Machine-learning estimates, not calculations

* Im-3m Fe(110) on Pnnm NiSb2(110): estimated r2SCAN+rVV10 interfacial work of separation 3.25 J/m²
* Fd-3m Ge(110) on P4mm BaTiO3(110): estimated r2SCAN+rVV10 interfacial work of separation 1.25 J/m²
* P6_322 Ni3N(10-11)/P6/mmm AlB2(10-11) junction: estimated r2SCAN+rVV10 interfacial work of separation 4.64 J/m²
* P6_3/mmc Zr2InN(0001)/P-43n Ag3PO4(110) junction: estimated r2SCAN+rVV10 (remark: this method failed a lab check: work of separation) interfacial work of separation 3.45 J/m²
* P6/mmm NdGa2(10-12)/R3m MoS2(0001) junction: estimated r2SCAN+rVV10 (remark: this method failed a lab check: work of separation) interfacial work of separation 0.99 J/m²
* I-42d ZnSnSb2(101) on I-42d CuBSe2(101): estimated r2SCAN+rVV10 interfacial work of separation 0.99 J/m²
* Im-3m Ta(110)/R-3m LiCoO2(0001) junction: estimated r2SCAN+rVV10 (remark: this method failed a lab check: work of separation) interfacial work of separation 0.79 J/m²
* F-43m NiMnSb(110)/P6_322 Ni3N(11-21) junction: estimated r2SCAN+rVV10 interfacial work of separation 3.07 J/m²
* Ir(001) on ScPO4(100) (zircon structure): estimated r2SCAN+rVV10 (remark: this method failed a lab check: a work of adhesion's change between two substrates) interfacial work of separation 0.94 J/m²
* Pm-3m SrMg(111) on Fm-3m ThSe(100): estimated r2SCAN+rVV10 interfacial work of separation 0.88 J/m²
* I4/mmm Pa(110)/Fm-3m LiBr(110) junction: estimated r2SCAN+rVV10 (remark: this method failed a lab check: work of separation) interfacial work of separation 0.92 J/m²
* I-42d CuInSe2(110)/Pn-3m Cu2O(110) junction: estimated r2SCAN+rVV10 interfacial work of separation 1.19 J/m²